Predictions of a model fitted to DFT for possibly hypothetical materials (not simulated directly):

Sn<sub>2</sub>SrO<sub>5</sub> (Fdd2, #43), at 300 K; ML-r2SCAN; four phonon percent of heat carrying phonons scattering: 13.2
orthorhombic antiperovskite Ba<sub>3</sub>SiO, at 300 K; ML-r2SCAN+rVV10; four phonon percent of heat carrying phonons scattering: 11.8
YCsTe<sub>4</sub> (P4/nbm, #125), at 300 K; ML-r2SCAN+rVV10; four phonon percent of heat carrying phonons scattering: 7.7
BeSiP2 (I-42d), at 300 K; ML-r2SCAN; four phonon percent of heat carrying phonons scattering: 4.94
CrCsBr<sub>3</sub> (Cmme, #67), at 300 K; ML-r2SCAN+U+rVV10; four phonon percent of heat carrying phonons scattering: 18.9
NiCu<sub>2</sub>O<sub>4</sub> (Cmcm, #63), at 300 K; ML-r2SCAN; four phonon percent of heat carrying phonons scattering: 7.9
Co2FeO4 (Fd-3m), at 300 K; ML-r2SCAN+U; four phonon percent of heat carrying phonons scattering: 3.73
Pb5MnSb2O11 (Cmcm), at 300 K; ML-r2SCAN+U; four phonon percent of heat carrying phonons scattering: 20.0
DyP<sub>5</sub> (P2<sub>1</sub>/m, #11), at 300 K; ML-r2SCAN; four phonon percent of heat carrying phonons scattering: 3.49
ZnSrPH (P6<sub>3</sub>mc, #186), at 300 K; ML-r2SCAN; four phonon percent of heat carrying phonons scattering: 7.2
BaCuGeO<sub>3</sub>F<sub>2</sub> (Pbcm, #57), at 300 K; ML-r2SCAN; four phonon percent of heat carrying phonons scattering: 9.4
Hg<sub>3</sub>Ag<sub>8</sub>InScGe<sub>3</sub>S<sub>16</sub> (C2/c, #15), at 300 K; ML-r2SCAN; four phonon percent of heat carrying phonons scattering: 28.3
Y<sub>2</sub>O<sub>2</sub>Te (I4/mmm, #139), at 300 K; ML-r2SCAN; four phonon percent of heat carrying phonons scattering: 12.7
BaVCuAs3O11 (C2), at 300 K; ML-r2SCAN; four phonon percent of heat carrying phonons scattering: 13.7
CdMnTeO6 (P312), at 300 K; ML-r2SCAN+U; four phonon percent of heat carrying phonons scattering: 6.3
Rb<sub>2</sub>CaC<sub>2</sub>O<sub>6</sub> (R-3m, #166), at 300 K; ML-r2SCAN; four phonon percent of heat carrying phonons scattering: 34.3
Ca<sub>2</sub>SiO<sub>2</sub>S<sub>2</sub> (C2/m, #12), at 300 K; ML-r2SCAN; four phonon percent of heat carrying phonons scattering: 13.7
HgCl<sub>2</sub> (Pna2<sub>1</sub>, #33), at 300 K; ML-r2SCAN+rVV10; four phonon percent of heat carrying phonons scattering: 24.7
Mo<sub>3</sub>Ni<sub>2</sub>TlCsO<sub>12</sub> (P2<sub>1</sub>3, #198), at 300 K; ML-r2SCAN+U; four phonon percent of heat carrying phonons scattering: 15.3
NiKBr<sub>3</sub> (P6<sub>3</sub>/mmc, #194), at 300 K; ML-r2SCAN+U+rVV10; four phonon percent of heat carrying phonons scattering: 25.0
BaGeS<sub>2</sub> (Pm, #6), at 300 K; ML-r2SCAN; four phonon percent of heat carrying phonons scattering: 8.7
Sr2NdSbO6 (P21/c), at 300 K; ML-r2SCAN; four phonon percent of heat carrying phonons scattering: 12.4
YSbSe3 (P21/m), at 300 K; ML-r2SCAN+rVV10; four phonon percent of heat carrying phonons scattering: 5.30
La4Fe2O9 (P21/c), at 300 K; ML-r2SCAN; four phonon percent of heat carrying phonons scattering: 9.1